Rough figures, taken from calculations and perturbed at random.

For Se in place of Ge or Si at the interface of Ge on Si0.25Ge0.75(001) (0.79×10¹⁴ per cm²) (remark: the alloy is an ordered stand-in), the approximate r2SCAN segregation energy (from the interior of Ge) is about -0.04 eV.
According to approximate r2SCAN, the segregation energy (from the interior of Ge) for Li_i at the Ge/Si(110) heterointerface (sheet concentration of 0.8×10¹⁴ atoms/cm²) equals about 0.01 eV.
This section concerns F as an interstitial at the interface of In0.5Ga0.5P on GaAs(001) (1.56×10¹⁴ per cm²), whose segregation energy (from the interior of GaAs) in approximate HSE06 is about -0.3 eV.
Next is Pb_Ge or Pb_Si at the Si0.5Ge0.5/Si(110) interface (sheet concentration of 0.6×10¹⁴ atoms/cm²) (remark: the alloy is an ordered stand-in), where approximate r2SCAN puts the segregation energy (from the interior of Si0.5Ge0.5) at -0.04 eV.
The approximate r2SCAN data give the segregation energy (from the interior of Ge) for zinc substituted for germanium or silicon at the interface of Ge grown on Si(110) (sheet concentration of 0.8×10¹⁴ atoms/cm²) as about 0.04 eV.
With exchange and correlation described by approximate HSE06, the segregation energy (from the interior of In0.5Ga0.5As) for B substituting for Al, Ga or In at the In0.5Al0.5As/In0.5Ga0.5As(001) interface (sheet concentration of 1.44×10¹⁴ atoms/cm²) is about 0.0 eV.
Q: What is the approximate r2SCAN segregation energy (from the interior of Ge) for Cl (interstitial) at the boundary between the GaAs layer and the underlying Ge(001) (sheet concentration of 1.55×10¹⁴ atoms/cm²) (remark: another sort of site lies lower)? A: -0.17 eV.
For interstitial Cu at the In0.25Ga0.75As/GaAs(001) interface (sheet concentration of 1.56×10¹⁴ atoms/cm²), approximate r2SCAN gives the segregation energy (from the interior of In0.25Ga0.75As) as 0.2 eV.
For interstitial F at the In0.5Al0.5P/In0.5Ga0.5P(001) interface (sheet concentration of 1.55×10¹⁴ atoms/cm²), the segregation energy (from the interior of In0.5Ga0.5P) expected from approximate r2SCAN is about -0.7 eV.
Applied to Al in place of Ga or In at the interface of In0.5Ga0.5P on GaAs(001) (1.56×10¹⁴ per cm²), approximate r2SCAN gives the segregation energy (from the interior of In0.5Ga0.5P) as about 0.1 eV.
With the approximate HSE06 functional, the segregation energy (from the interior of Si) for Sn_Ge or Sn_Si at the Si0.75Ge0.25/Si(110) interface (sheet concentration of 1.19×10¹⁴ atoms/cm²) (remark: the alloy is an ordered stand-in) works out to about 0.0 eV.
Within approximate r2SCAN, the segregation energy (from the interior of Al0.25Ga0.75As) for interstitial Cl at the Al0.25Ga0.75As/GaAs(001) interface (sheet concentration of 1.56×10¹⁴ atoms/cm²) comes to -0.05 eV.
We consider sulfur replacing germanium or silicon at the interface between the Ge layer and the Si0.25Ge0.75(001) substrate (sheet concentration of 0.79×10¹⁴ atoms/cm²) (remark: the alloy is an ordered stand-in), for which the approximate r2SCAN segregation energy (from the interior of Ge) is about 0.0 eV.
For the segregation energy (from the interior of Si0.75Ge0.25) for substitutional Pb on Ge or Si sites at the Si/Si0.75Ge0.25(001) heterointerface (sheet concentration of 0.83×10¹⁴ atoms/cm²) (remark: the alloy is an ordered stand-in), the approximate r2SCAN value is about 0.03 eV.
Question: For Al in place of Ga at the interface of InAs on GaSb(001) (1.33×10¹⁴ per cm²), what is the segregation energy (from the interior of GaSb) in approximate HSE06? Answer: 0.0 eV.
Turning to C_Ge or C_Si at the Si0.75Ge0.25/Si(110) interface (sheet concentration of 0.6×10¹⁴ atoms/cm²) (remark: the alloy is an ordered stand-in), the approximate r2SCAN segregation energy (from the interior of Si0.75Ge0.25) amounts to about -0.04 eV.
We report the approximate HSE06 segregation energy (from the interior of Ge) for B_Ge at the GaAs/Ge(001) heterointerface (sheet concentration of 1.55×10¹⁴ atoms/cm²) as about -0.03 eV.
With approximate HSE06, the segregation energy (from the interior of Si) for Cl_i at the Ge/Si(110) heterointerface (sheet concentration of 1.59×10¹⁴ atoms/cm²) (remark: another sort of site lies lower) is about -0.08 eV.
